Predictions of a model fitted to DFT for real and hypothetical materials (not simulated directly)

Calculations on an arsenic vacancy in MgGaAsS [R3m] (in the growth that favours it most) with ML-r2SCAN with HSE06 band edges (remark: further charges may be stable) yield a formation energy with Fermi level in mid gap of 2.7 eV. With ML-r2SCAN with HSE06 band edges, we obtain for an aluminum atom occupying a silicon lattice site in hafnon (hafnium orthosilicate) (in the growth that favours it most) (remark: further charges may be stable) a formation energy with Fermi level in mid gap of -0.4 eV. With ML-r2SCAN with HSE06 band edges, we obtain for an aluminum atom occupying a magnesium lattice site in magnesium cyanamide [P6_3/mmc] (in the growth that favours it most) (remark: further charges may be stable) a formation energy with Fermi level in mid gap of 2.2 eV. With ML-r2SCAN with HSE06 band edges, we obtain for an arsenic atom occupying an oxygen lattice site in barium hydroxide [P2_1/c] (in the growth that favours it most) (remark: further charges may be stable) a formation energy with Fermi level in mid gap of 3.3 eV. Calculations on an interstitial hydrogen atom in K6CdCl8 [Fm-3m] (in the growth that favours it most) with ML-r2SCAN with HSE06 band edges (remark: further charges may be stable) yield a formation energy with Fermi level in mid gap of 1.7 eV. With ML-r2SCAN with HSE06 band edges, we obtain for interstitial H in AlAsO4 [P-1] (in the growth that favours it most) (remark: further charges may be stable) a formation energy with Fermi level in mid gap of 0.7 eV. Calculations on a cerium atom occupying a thallium lattice site in Ca2TlGaP6 [P2_13] (in the growth that favours it most) with ML-r2SCAN with HSE06 band edges (remark: further charges may be stable) yield a formation energy with Fermi level in mid gap of 1.6 eV. With ML-r2SCAN with HSE06 band edges, we obtain for interstitial H in CdZnS2 [P-4m2] (in the growth that favours it most) (remark: further charges may be stable) a formation energy with Fermi level in mid gap of 1.5 eV. With an ML model of the study of a defect (r2SCAN, against HSE06's band edges), we obtain for an interstitial hydrogen atom in PbMg11Te12 [P3m1] (remark: further charges may be stable) a defect's formation energy in mid-gap, under the growth that favours it of 1.2 eV. With an ML model of the study of a defect (r2SCAN, against HSE06's band edges), we obtain for interstitial H in Rb4NaCd6Au3S10 [Cm] (remark: further charges may be stable) a defect's formation energy in mid-gap, under the growth that favours it of 1.2 eV. Calculations on a silicon vacancy in MgTiAl2SiO8 [P-3m1] (in the growth that favours it most) with ML-r2SCAN with HSE06 band edges (remark: further charges may be stable) yield a formation energy with Fermi level in mid gap of 6.4 eV. Calculations on an oxygen vacancy in scandium arsenate [I4_1/amd] (in the growth that favours it most) with ML-r2SCAN with HSE06 band edges (remark: further charges may be stable) yield a formation energy with Fermi level in mid gap of 1.0 eV. Calculations on an interstitial calcium atom in CdIn4As4S [R3m] with an ML model of the study of a defect (r2SCAN+rVV10, against HSE06's band edges) (remark: further charges may be stable) yield a defect's formation energy in mid-gap, under the growth that favours it of 1.1 eV. Calculations on a selenium atom occupying a phosphorus lattice site in HgPbP14 [Pnma] (in the growth that favours it most) with ML-r2SCAN with HSE06 band edges (remark: further charges may be stable) yield a formation energy with Fermi level in mid gap of 0.8 eV. With an ML model of the study of a defect (r2SCAN, against HSE06's band edges), we obtain for an interstitial copper atom in SnGe2O6 [C2/c] (remark: further charges may be stable) a defect's formation energy in mid-gap, under the growth that favours it of -0.2 eV. With an ML model of the study of a defect (r2SCAN+rVV10, against HSE06's band edges), we obtain for an interstitial copper atom in TlTbS2 [R-3m] (remark: further charges may be stable) a defect's formation energy in mid-gap, under the growth that favours it of 1.2 eV. With ML-r2SCAN+rVV10 with HSE06 band edges, we obtain for a selenium atom occupying a tellurium lattice site in SiAsTe3 [R-3] (in the growth that favours it most) (remark: further charges may be stable) a formation energy with Fermi level in mid gap of 0.1 eV. Calculations on a nitrogen atom occupying a phosphorus lattice site in In3AlP4 [P-43m] with an ML model of the study of a defect (r2SCAN, against HSE06's band edges) (remark: further charges may be stable) yield a defect's formation energy in mid-gap, under the growth that favours it of 2.0 eV. Calculations on a native sulfur interstitial in indium sulphide [Pnma] (in the growth that favours it most) with ML-r2SCAN+rVV10 with HSE06 band edges (remark: further charges may be stable) yield a formation energy with Fermi level in mid gap of 1.2 eV. Calculations on a native oxygen interstitial in phenacite-type LiZnAsO4 (in the growth that favours it most) with ML-r2SCAN with HSE06 band edges (remark: further charges may be stable) yield a formation energy with Fermi level in mid gap of 3.1 eV. Calculations on a potassium atom occupying a barium lattice site in BABF [P-62c] (in the growth that favours it most) with ML-r2SCAN with HSE06 band edges (remark: further charges may be stable) yield a formation energy with Fermi level in mid gap of -0.6 eV. With ML-r2SCAN with HSE06 band edges, we obtain for N on O's site in NaLaMgWO6 [C2/m] (in the growth that favours it most) (remark: further charges may be stable) a formation energy with Fermi level in mid gap of 1.8 eV. Calculations on an interstitial hydrogen atom in yttrium trifluoride [Pnma] with an ML model of the study of a defect (r2SCAN, against HSE06's band edges) (remark: further charges may be stable) yield a defect's formation energy in mid-gap, under the growth that favours it of 1.8 eV. Calculations on interstitial H in CdZnTe2 [R3m] with an ML model of the study of a defect (r2SCAN, against HSE06's band edges) (remark: further charges may be stable) yield a defect's formation energy in mid-gap, under the growth that favours it of 2.0 eV.